Machine-learning estimates, not calculations

estimated r²SCAN+rVV10 predicts that Fd-3m ZrMo2(110) on I4/m Zr5Te4(100) has a work of separation per unit area of 2.02 J/m². estimated r²SCAN+rVV10 predicts that a tetragonal Ba$_{2}$CaWO$_{6}$ (110)/chalcopyrite MgGeP$_{2}$ (001) junction has a work of separation per unit area of 1.44 J/m². estimated r²SCAN+rVV10 gives a tetragonal Cs$_{2}$HgO$_{2}$ (101)/cubic C (111) junction a work of separation per unit area of 0.4 J/m². estimated r²SCAN+rVV10 predicts that an orthorhombic ZrSi (010)/tetragonal BiOI (001) junction (remark: this method failed a lab check: work of separation) has a work of separation per unit area of 0.24 J/m². estimated r²SCAN+rVV10 gives a cubic LaNi$_{2}$ (100)/tetragonal HfO$_{2}$ (100) junction (remark: this method failed a lab check: work of separation) a work of separation per unit area of 1.94 J/m². estimated r²SCAN+rVV10 gives a rhombohedral NiS (11$\bar{2}$0)/A15 Cr$_{3}$Si (100) junction a work of separation per unit area of 3.04 J/m². estimated r²SCAN+rVV10 gives a hexagonal Re (10$\bar{1}$1)/orthorhombic Y$_{3}$TaO$_{7}$ (110) junction (remark: this method failed a lab check: work of separation) a work of separation per unit area of 2.03 J/m². estimated r²SCAN+rVV10 gives Pnnm FeSe2(010) on Pa-3 MgTe2(110) a work of separation per unit area of 0.71 J/m². estimated r²SCAN+rVV10 predicts that AgMg (110)/tetragonal zirconia-structured HfO$_{2}$ (001) (remark: this method failed a lab check: a work of adhesion's change between two substrates) has an interface separation energy of 1.05 J/m². estimated r²SCAN+rVV10 predicts that a tetragonal Pd$_{4}$Se (110)/cubic ErNiSb (110) junction (remark: this method failed a lab check: work of separation) has a work of separation per unit area of 3.09 J/m². estimated r²SCAN+rVV10 gives C2/m TaSb2(10-1) on Pm-3m PrCd(111) a work of separation per unit area of 1.98 J/m². estimated r²SCAN+rVV10 predicts that Im-3m Na(100) on P63/mmc Zr3Al3C5(0001) has a work of separation per unit area of 1.04 J/m². estimated r²SCAN+rVV10 gives a tetragonal BaTe$_{3}$ (100)/rhombohedral Sr$_{2}$NI (10$\bar{1}$4) junction a work of separation per unit area of 0.63 J/m². estimated r²SCAN+rVV10 gives Ir(001) on N-ended Ti3AlN(111) (antiperovskite structure) (remark: this method has passed no lab check, and failed one on pairs that react) an interface separation energy of 5.06 J/m². estimated r²SCAN+rVV10 gives Pm-3m ScPd3(110) on Pm-3m YB6(110) a work of separation per unit area of 4.47 J/m². estimated r²SCAN+rVV10 predicts that Fm-3m CoSi2(111) on P42/mnm TaO2(110) has a work of separation per unit area of 1.54 J/m².